Machine-learning estimates, not calculations

At the surrogate r2SCAN+rVV10 level, rhombohedral MoS₂ (0001) on α-CdP₂ (100) shows a work of separation of 0.4 J/m².
At the surrogate r2SCAN+rVV10 level, trigonal AlPO₄ (10-10) on orthorhombic Si₂N₂O (100) shows a work of separation of 2.3 J/m².
According to surrogate r2SCAN+rVV10, Pm-3m VRh3(100) on P4/mmm SrNb4O6(001) has a work of separation of 2 J/m².
According to surrogate r2SCAN+rVV10, tetragonal TaMoN (001) on orthorhombic Ir₃Si₄ (100) has a work of separation of 2.1 J/m².
At the surrogate r2SCAN+rVV10 level, cubic NaCl (110) on tetragonal Ba₂ZrO₄ (001) shows a work of separation of 0.5 J/m².
According to surrogate r2SCAN+rVV10, C2/m BaBiO3(001) on P42/nmc ZrO2(101) has a work of separation of 0.9 J/m².
At the surrogate r2SCAN+rVV10 level, hexagonal AuSn (10-10) on monoclinic ZrTe₃ (001) shows a work of separation of 0.6 J/m².
According to surrogate r2SCAN+rVV10, tetragonal V₃B₂ (201) on hexagonal PdTe (10-10) has a work of separation of 2.7 J/m².
At the surrogate r2SCAN+rVV10 level, P3121 AlPO4(0001) on R-3c AlF3(10-11) shows a work of separation of 1.9 J/m².
According to surrogate r2SCAN+rVV10, cubic PdCu₃ (100) on hexagonal YCuO₂ (10-10) (remark: this method failed a lab check: work of separation) has a work of separation of 1.4 J/m².
At the surrogate r2SCAN+rVV10 level, Sc (0001) on a Mo-terminated Mo₂B (001) substrate (remark: this method has passed no lab check, and failed one on pairs that react) shows a work of separation of 4.1 J/m².
At the surrogate r2SCAN+rVV10 level, hexagonal WB₂ (0001) on orthorhombic AlGaN₂ (110) [wurtzite (10-10)] (remark: this method failed a lab check: work of separation) shows a work of separation of 3.7 J/m².
According to surrogate r2SCAN+rVV10, F-43m LiZnN(110) on P3121 GeO2(01-11) has a work of separation of 1.8 J/m².
At the surrogate r2SCAN+rVV10 level, antiperovskite K₃OI (100) on trigonal MgO₂H₂ (0001) shows a work of separation of 0.8 J/m².
At the surrogate r2SCAN+rVV10 level, R-3 Pd20Te7(11-20) on P4/mmm MnIr(110) shows a work of separation of 3.4 J/m².
At the surrogate r2SCAN+rVV10 level, hexagonal Ta₂GaC (0001) on rhombohedral RbSmO₂ (0001) (remark: this method failed a lab check: work of separation) shows a work of separation of 0.5 J/m².